README: all listed values are machine-learned estimates of what the stated method would give and should not be cited as calculations or measurements. Some random noise has been added.

Applied to a calcium–niobium defect pair (Ca_Ga–Nb_i) in gallium phosphide, ML-predicted HSE06 gives the complex binding energy (positive = bound) for neutral defects as 2.6 eV.
For a defect pair of P-site N and Ga-site Cr (NP–CrGa) in zinc-blende gallium monophosphide (F-43m, #216), we find the ML-predicted HSE06 binding energy of the complex (positive = bound) for neutral pair from neutral constituents to be 0.5 eV.
As for C on La's site next to F on O's site in rhombohedral LaAlO3 (R-3c), the binding energy (positive if they attract) (between neutral defects) with ML-predicted HSE06 comes out at about 1.3 eV.
For the Ta–Cu complex (Taᵢ–Cuᵢ) in molybdenite (moly disulfide) (P6₃/mmc), the binding energy (neutral pair from neutral constituents, positive means attraction) expected from ML-predicted HSE06 is about 0.8 eV.
Checked the ML-predicted HSE06 binding energy (positive if they attract) (between neutral defects) for the zirconium-sulfur pair (Zrᵢ–S_{O}) in wurtzite zinc oxide (P6₃mc) and got -0.50 eV.
For the E_b for neutral defects (energy released on pairing) for Fe in an interstitial position complexed with an O interstitial in rutile tin(IV) oxide (P4_2/mnm, No. 136), the ML-predicted HSE06 value is about 1.7 eV.
